Machine-learning estimates, not calculations

1. Al1 As1, complex of an interstitial iron atom and niobium at the aluminum position: surrogate DFT-HSE06 (remark: shallow levels aren't counted) (+2/+1) CTL above the VBM 0.69 eV
2. rutile GeO2 [P4_2/mnm, no. 136], complex of an interstitial lithium atom and a vacancy on the germanium sublattice: surrogate DFT-HSE06 (remark: shallow levels aren't counted) (0/-2) CTL above the VBM 1.27 eV
3. cubic CaF2, complex of an interstitial hydrogen atom and tin at the calcium position: ML-DFT-HSE06 (remark: shallow levels aren't counted) (-1/-3) CTL above the VBM 8.89 eV
4. Ga1 N1, complex of tantalum at the gallium position and germanium at the gallium position: ML-DFT-HSE06 (remark: shallow levels aren't counted) (+3/+2) CTL above the VBM 2.04 eV
5. HfZrO4 [Pc], In on Hf's site next to Mg on Hf's site, an ordered alloy: ML-DFT-HSE06 (remark: shallow levels aren't counted) (+1/0) CTL above the VBM 0.68 eV
6. Te1 Zn1, complex of phosphorus at the zinc position and nitrogen at the tellurium position: surrogate DFT-HSE06 (remark: shallow levels aren't counted) (0/-2) CTL above the VBM 1.64 eV
7. O1 Zn1, complex of an interstitial copper atom and gallium at the zinc position: ML-DFT-HSE06 (remark: shallow levels aren't counted) (+3/+2) CTL above the VBM 0.35 eV
8. Ge, complex of an interstitial fluorine atom and a substitutional palladium impurity: estimated DFT-HSE06 (remark: shallow levels aren't counted) (0/-1) CTL above the VBM 0.2 eV
9. cubic In2O3, complex of iodine at the oxygen position and gallium at the indium position: surrogate DFT-HSE06 (remark: shallow levels aren't counted) (+5/+3) CTL above the VBM 0.07 eV
10. h-BN [P6_3/mmc, no. 194], complex of an interstitial potassium atom and hafnium at the boron position: ML-estimated DFT-HSE06 (remark: shallow levels aren't counted) (+1/0) CTL above the VBM 3.22 eV
11. Al1 N1, complex of an interstitial nickel atom and zinc at the aluminum position: estimated DFT-HSE06 (remark: shallow levels aren't counted) (0/-1) CTL above the VBM 3.27 eV
12. tetragonal SrTiO3, complex of an interstitial copper atom and yttrium at the titanium position: ML-predicted DFT-HSE06 (remark: shallow levels aren't counted) (+2/+1) CTL above the VBM 0.48 eV
13. Cu2O [Pn-3m], Fe on Cu's site next to N on O's site: ML-estimated DFT-HSE06 (remark: shallow levels aren't counted) (+1/0) CTL above the VBM 0.04 eV
14. Hf1 O2 [Pca2_1, no. 29], complex of an interstitial lithium atom and an interstitial copper atom: surrogate DFT-HSE06 (remark: shallow levels aren't counted) (0/-2) CTL above the VBM 5.52 eV
15. Mg1 O1, complex of an interstitial fluorine atom and sulfur at the oxygen position: ML-estimated DFT-HSE06 (remark: shallow levels aren't counted) (+2/+1) CTL above the VBM 0.87 eV
16. monoclinic ZrO2 [P2_1/c, no. 14], complex of an interstitial fluorine atom and tin at the zirconium position: ML-estimated DFT-HSE06 (remark: shallow levels aren't counted) (-1/-3) CTL above the VBM 4.22 eV